Estimates, from a fitted model

ML-estimated volume per atom [Å³]
SrLiMgSi2O6F | 12.00
Na2SbSeO4F3 | 14.09
Co6Ag3Ge6Rh3F16 | 13.90
Ba0.98Mg0.02NiGe | 24.9
H12InNO12Se2 | 10.22
Fd-3m Zn0.1Cu0.9CrFeO4 | 10.24
Fe2MnO3 | 10.53
EuYS2O | 19.70
MgOsF6 | 13.01
Fm-3m Cs2KLuBr6 | 38.6
CaV2TeO8 | 13.94
MgYRhO4 | 11.87
SrBiVO5 | 15.46
KHoPdO3 | 14.71
MnH4C2SO8 | 10.53
CoH6AuC5N3O | 11.98
CoDy2O16Sb4Sr4 | 13.96
CsLi2H3Mo3O12 | 14.77
P2_1/c Eu12MnH10O24 | 11.77
YAg4Pt2 | 17.92
Al8TlIr4 | 15.96
P6_3/mmc Sc2SiTe | 22.5
Ba2HfCu2Se5 | 24.8
YbBaGe4N7 | 13.26